ML-r²SCAN predicts that ZrRu2RhC (No. 123) has a permittivity at 633 nm (ε2) of 21.7.